Properties predicted by machine learning (not first-principles results):

## V4Ti2O9 [P-3c1], vacant vanadium site
ML-DFT-HSE06 results
remark: further charges may be stable
charge-state transition level (1-/0) referenced to the VBM: 0.58 eV

## Ca3WO6 (tricalcium tungstate) [R-3], interstitial silicon atom, at the defect's most favorable μ limit
ML-r²SCAN with HSE06 band edges results
remark: further charges may be stable
midgap formation energy: 0.49 eV

## AuCsSb2Se7 [C2/c]
ML-r²SCAN+rVV10 results
mh*: 1.19 m₀

## amorphous Ta20.6Sr4.6Ba3.9Si3.6O67.3
ML-r²SCAN with HSE06's shift results
remark: a learned potential made the glass; this method failed a lab check
predicted Tauc band gap: 4.89 eV

## In3TlAl3BO12 [Pmm2]
ML-DFT-HSE06 results
predicted VBM–CBM gap: 2.92 eV

## Ca3SbP [Pnma]
ML-r²SCAN+rVV10 results
formation energy per atom: -1.29 eV atom⁻¹

## ZnCuAgSiTe4 [I-4], hydrogen substitutional on tellurium, at the defect's most favorable μ limit
ML-r²SCAN+rVV10 with HSE06 band edges results
remark: further charges may be stable
midgap formation energy: 2.04 eV

## monolayer PdSe2 on Pd(111)
ML-r²SCAN+rVV10 with HSE06 band edges results
remark: this method failed a lab check
ΦBn: 1.03 eV

## tetragonal TiAl(101)/tetragonal BaSe3(100)
ML-r²SCAN+rVV10 with HSE06 band edges results
remark: this method failed a lab check
ΦBn: 1.06 eV

## ErSb15I48(0 1 0) [Cm]
ML-r²SCAN+rVV10 results
surface energy per unit area: 0.18 J m-2

## Cs2NaInCl6 [Fm-3m]
ML-r²SCAN+rVV10 results
K0: 25.6 GPa

## Co2MnY5Sb3 [C2221]
ML-DFT-PBEsol results
formation energy per atom: -0.64 eV atom⁻¹

## Ca4CdS5 [Imm2]
ML-DFT-r2SCAN results
shear modulus: 33.2 GPa

## a-Ga2Hf2O7 gate dielectric on ML MoS2
ML-r²SCAN with hybrid band edges results
remark: a learned potential made the glass; this method failed a lab check
conduction band offset (barrier for electrons): 1.48 eV

## CoSi2(111)–ML SnS interface
ML-r²SCAN+rVV10 results
unrelaxed work of separation W_sep: 0.79 J m-2

## Tl2HgSiP4 [P2/m]
ML-DFT-r2SCAN results
formation energy per atom: 0.07 eV atom⁻¹

## V2Ca3H4Si2O8 [P-1]
ML-r²SCAN and HSE06 results
static k value: 10.2

## GeC (germanium carbide) [P63mc], vacant germanium site
ML-r²SCAN with HSE06 band edges results
remark: further charges may be stable
charge-state transition level (1-/0) referenced to the VBM: 1.55 eV

## Si3B3P3H16(1 0 3) [I212121]
ML-DFT-r2SCAN results
ionisation energy: 6.90 eV

## amorphous Zn47Ta22W19Ga12 oxide
ML-DFT-r2SCAN results
remark: a learned potential made the glass
εs: 13.6

## ZnRe3(0001) [P63/mmc]
ML-DFT-r2SCAN results
surface energy per unit area: 2.19 J m-2

## C5H4N2O4Zn [R3m]
ML-r²SCAN+rVV10 results
remark: without LO-TO splitting
highest-frequency Γ mode without LO–TO splitting: 3319 cm-1

## Ga2Ir6B [I4/m]
ML-r²SCAN+rVV10 results
unscreened plasma frequency: 3.12 eV

## Fm-3m Co(110) on Fm-3m GeTe(110)
ML-r²SCAN+rVV10 with HSE06 band edges results
remark: this method failed a lab check
ΦBn: 0.30 eV